These calculated values have been blurred a little, so none is exact

approximate hybrid DFT (HSE06) gives Sc on Hf's site in monoclinic HfO2 (space group P21/c) a transition level above valence band (0/-1) of 0.79 eV.
approximate hybrid DFT (HSE06) gives the Cl-F pair (ClO–FO) in baddeleyite (zirconium oxide) a transition level above valence band (+2/+1) of 4.89 eV.